These calculated values have been blurred a little, so none is exact

Compound  Symmetry  System  Functional  Remark  Result
4H-SiC  -  1NN complex of F occupying one C site with an empty C lattice site  approximate HSE06  -  binding energy of the pair in charge state +1 1.62 eV
monoclinic HfO2  -  extra, interstitial F atom beside Ba substituting for Hf  approximate HSE06  Ba_Hf–F_i can rearrange into a lower defect; the host may rearrange around Ba_Hf(0); the host may rearrange around F_i(0); F_i can rearrange into a lower defect  binding energy, neutral complex from neutral partners 1.63 eV
wurtzite ZnO  -  1NN complex of Si occupying one Zn site with substitutional Ag on the Zn site  approximate HSE06  -  binding energy (positive if they attract) (Ag_Zn(-1) + Si_Zn(+2) → Ag_Zn–Si_Zn(+1)) 1.2 eV
monoclinic ZrO2  P21/c  O vacancy and the Ti-on-Zr substitution side by side  approximate HSE06  -  transition level above valence band (+2/+1) 3.48 eV
HfZrO4  Pc  Sc on Hf's site next to Sr on Hf's site, an ordered alloy  approximate HSE06  -  binding energy (positive if they attract) (Sc_Hf(-1) + Sr_Hf(-2) → Sc_Hf–Sr_Hf(-3)) -0.36 eV
hafnon (HfSiO4)  -  complex of F substituting for O and a Hf vacancy  approximate HSE06  the host may rearrange around F_O–v_Hf(+2); a lower state of F_O–v_Hf(+2) may be missing; the host may rearrange around v_Hf(+2)  binding energy (positive if they attract) (Fermi level at the valence band's top) 0.45 eV
α-Al2O3  -  Mg on Al's site next to Zn on Al's site  approximate HSE06  -  transition level above valence band (+1/0) 0.79 eV
MgO  Fm-3m  vacancy on the Mg sublattice as a nearest neighbour of the H_i defect  approximate HSE06  -  E(0/-1) − E_VBM 0.98 eV
β-Ga2O3  -  complex of Li substituting for Ga and the S_O substitutional defect at nearest-neighbour separation  approximate HSE06  -  defect-pair binding energy for Li_Ga(-2) + S_O(+2) → Li_Ga–S_O(0) 2.08 eV
GaN  P63mc  interstitial P diffusion, wurtzite, charge +3  approximate HSE06  -  activation energy for migration (within the (0 0 1) plane) 1.12 eV
silicon  -  0 state of vacancy-assisted Se on Si sites (with V_Si), unpaired electrons: 2  approximate r2SCAN  If the spin changes on the way, to 0 unpaired electrons, the barrier in r2SCAN could be as low as 2.00 eV; If the spin changes on the way, to 0 unpaired electrons, the barrier in HSE06 could be as low as 2.01 eV  long-range migration barrier (in all three dimensions) 2.15 eV
β-Si3N4  -  single H interstitial and substitutional B on the Si site on neighbouring sites  approximate HSE06  -  thermodynamic 0/-2 level above the valence band 4.25 eV
quartz (SiO2)  P3221  complex of C in place of one O atom and Ge at a Si site  approximate HSE06  C_O–Ge_Si(+3) can rearrange into a lower defect; C_O–Ge_Si(+3) has rearranged away from the named sites; C_O–Ge_Si(+3) may not be converged; C_O–Ge_Si can rearrange into a lower defect; the host may rearrange around C_O–Ge_Si(+3)  charge-conserving binding energy for C_O(+2) + Ge_Si(0) + h⁺ → C_O–Ge_Si(+3) 2.21 eV
wurtzite AlN  -  complex of yttrium substituting for aluminum and the nitrogen vacancy  approximate HSE06  -  ε(+3/+2) measured down from the conduction band edge 5.19 eV
zinc-blende CdTe  -  N in interstitial configuration with charge 0, unpaired electrons: 1  approximate r2SCAN  The search reached its limit of time before it had tried every likely hop, so a lower path is likelier than usual  kinetic barrier to long-range diffusion (in all three dimensions) 0.94 eV
zinc-blende GaAs  -  first-neighbour pair formed by In at a site normally held by Ga and Si at a site normally held by As  approximate HSE06  In_Ga–Si_As(0) may not be converged  neutral-state association energy 0.44 eV
hexagonal La2O3  P-3m1  Si_La-Zr_La pair  approximate HSE06  the host may rearrange around Si_La–Zr_La(-2)  binding energy (positive if they attract) (Si_La(-1) + Zr_La(-1) → Si_La–Zr_La(-2)) 1.28 eV
BN  -  +2 state of Fe interstitial, zinc-blende  approximate r2SCAN  At the highest saddle the closed shell isn't the lowest electronic state  activation energy for migration (in all three dimensions) 3.92 eV